crystal, space group, case, functional, result
Gd2O2(CO3), C2/c, at 300 K, ML-r2SCAN, isotopically pure lattice thermal conductivity 2.57 W/(m K)
Rb4Au2AsP, "Amm2, no. 38", evaluated at temperature T = 300 K, ML-r2SCAN, isotopically pure lattice thermal conductivity 0.65 W/(m K)
PbGe3Se4, "R3m, no. 160", evaluated at temperature T = 300 K, ML-r2SCAN, isotopically pure lattice thermal conductivity 1.35 W/(m K)
MgNi2IrO6, "R3, no. 146", evaluated at temperature T = 300 K, ML-r2SCAN+U, isotopically pure lattice thermal conductivity 11.2 W/(m K)
PbZn2F6, "P-31m, no. 162", evaluated at temperature T = 300 K, ML-r2SCAN, isotopically pure lattice thermal conductivity 2.12 W/(m K)
Mg3Ga2Te6, "R3, no. 146", evaluated at temperature T = 300 K, ML-r2SCAN+rVV10, isotopically pure lattice thermal conductivity 2.85 W/(m K)
Na4Ac3NpS8, "R-3m, no. 166", temperature: 300, ML-r2SCAN+rVV10, mean lattice thermal conductivity with one isotope of each element at 300 K by the Boltzmann equation in r2SCAN 2.09 W/(m K)
HfZr2O6, "Pbca, no. 61", evaluated at temperature T = 300 K, ML-r2SCAN, isotopically pure lattice thermal conductivity 7.3 W/(m K)
CsBeNbSe4, "R3, no. 146", evaluated at temperature T = 300 K, ML-r2SCAN+rVV10, isotopically pure lattice thermal conductivity 0.63 W/(m K)
YSnO3F, "P-62c, no. 190", evaluated at temperature T = 300 K, ML-r2SCAN, isotopically pure lattice thermal conductivity 3.5 W/(m K)
MnW2O4, "Fd-3m, no. 227", evaluated at temperature T = 300 K, ML-r2SCAN+U, isotopically pure lattice thermal conductivity 16.5 W/(m K)
YBiO3, "Pnma, no. 62", -, ML-r2SCAN, mean lattice thermal conductivity with one isotope of each element at 300 K by the Boltzmann equation in r2SCAN 4.7 W/(m K)
Yb4OBr6, "P6_3mc, no. 186", evaluated at temperature T = 300 K, ML-r2SCAN, isotopically pure lattice thermal conductivity 0.57 W/(m K)
AgGaGe2O6, "C2/c, no. 15", evaluated at temperature T = 300 K, ML-r2SCAN, isotopically pure lattice thermal conductivity 1.43 W/(m K)
CsLu(TeO3)I2, P21/m, temperature: 300, ML-r2SCAN, mean lattice thermal conductivity with one isotope of each element at 300 K by the Boltzmann equation in r2SCAN 0.52 W/(m K)
BaW2O6, C2/m, -, ML-r2SCAN, mean lattice thermal conductivity with one isotope of each element at 300 K by the Boltzmann equation in r2SCAN 4.0 W/(m K)
Mg4ZnCd3Te6S2, "Cmce, no. 64", evaluated at temperature T = 300 K, ML-r2SCAN, isotopically pure lattice thermal conductivity 2.72 W/(m K)
CdMgS2, "P-4m2, no. 115", evaluated at temperature T = 300 K, ML-r2SCAN, isotopically pure lattice thermal conductivity 11.6 W/(m K)
PbZn3O4, "Cm, no. 8", evaluated at temperature T = 300 K, ML-r2SCAN, isotopically pure lattice thermal conductivity 4.3 W/(m K)
Au4PbP10, "R3m, no. 160", -, ML-r2SCAN, mean lattice thermal conductivity with one isotope of each element at 300 K by the Boltzmann equation in r2SCAN 1.13 W/(m K)
Y3AlTe6, "Pnnm, no. 58", -, ML-r2SCAN, mean lattice thermal conductivity with one isotope of each element at 300 K by the Boltzmann equation in r2SCAN 1.05 W/(m K)
La11Cu3Ge3Au2Se23, "P2_1/m, no. 11", -, ML-r2SCAN+rVV10, mean lattice thermal conductivity with one isotope of each element at 300 K by the Boltzmann equation in r2SCAN 0.61 W/(m K)
Fr2Ag2Cu2TaVTe8, P2, -, ML-r2SCAN+rVV10, mean lattice thermal conductivity with one isotope of each element at 300 K by the Boltzmann equation in r2SCAN 0.48 W/(m K)
ScPSe2S2, P-1, at 300 K, ML-r2SCAN+rVV10, isotopically pure lattice thermal conductivity 2.33 W/(m K)
La5Y4Ga11O21, "P2/c, no. 13", -, ML-r2SCAN, mean lattice thermal conductivity with one isotope of each element at 300 K by the Boltzmann equation in r2SCAN 3.12 W/(m K)
C12H12CdO6, C2/c, at 300 K, ML-r2SCAN, isotopically pure lattice thermal conductivity 1.46 W/(m K)
Ba2TeMoO8, "I-4, no. 82", evaluated at temperature T = 300 K, ML-r2SCAN, isotopically pure lattice thermal conductivity 2.07 W/(m K)
PbY2CoO5, "I4/mcm, no. 140", evaluated at temperature T = 300 K, ML-r2SCAN+U, isotopically pure lattice thermal conductivity 2.07 W/(m K)
C14H12MnNO3, "P-1, no. 2", -, ML-r2SCAN, mean lattice thermal conductivity with one isotope of each element at 300 K by the Boltzmann equation in r2SCAN 1.56 W/(m K)
CsTaS2, P63/mmc, temperature: 300, ML-r2SCAN, mean lattice thermal conductivity with one isotope of each element at 300 K by the Boltzmann equation in r2SCAN 10.1 W/(m K)
CuGa2O4, I41/amd, -, ML-r2SCAN, mean lattice thermal conductivity with one isotope of each element at 300 K by the Boltzmann equation in r2SCAN 5.7 W/(m K)
ZnCd4O5, I-4, -, ML-r2SCAN, mean lattice thermal conductivity with one isotope of each element at 300 K by the Boltzmann equation in r2SCAN 7.8 W/(m K)